V2W3O14 (Pmmn) / ML-r²SCAN+U / energy offset ΔE to the next same-spin valence band 0.004 eV
CaCdMnTe3 (Cmcm, no. 63) / ML-r²SCAN+rVV10 / energy offset ΔE to the next same-spin valence band 0.014 eV
LiTlFe2Br8 (C2/m, no. 12) / ML-r²SCAN+U+rVV10 / energy offset ΔE to the next same-spin valence band 0.021 eV
C16H20FeO10 (P-1, no. 2) / ML-r²SCAN+rVV10 / energy offset ΔE to the next same-spin valence band 1.274 eV
Ca3CoOsS6 (C2/c) / ML-r²SCAN+U / energy offset ΔE to the next same-spin valence band 0.009 eV
Ca5VAgF14 (Cm, no. 8) / ML-DFT (r2SCAN) / energy offset ΔE to the next same-spin valence band 0.095 eV
Rb2US4 (I4/mmm, no. 139) / ML-r²SCAN+rVV10 / energy offset ΔE to the next same-spin valence band 0.068 eV
SrBaScVO6 (P1, no. 1) / ML-r²SCAN+U / energy offset ΔE to the next same-spin valence band 0.005 eV
KSmNiO3 (Cmcm) / ML-r²SCAN+U / energy offset ΔE to the next same-spin valence band 0.023 eV
Ca2FeBi3O8 (Cmcm, no. 63) / ML-r²SCAN+U / energy offset ΔE to the next same-spin valence band 0.024 eV
SnOsIBrF6 (P1, no. 1) / ML-r²SCAN+rVV10 / energy offset ΔE to the next same-spin valence band 0.142 eV
K2SnVF6 (Fm-3m, no. 225) / ML-r²SCAN+U / energy offset ΔE to the next same-spin valence band 0.001 eV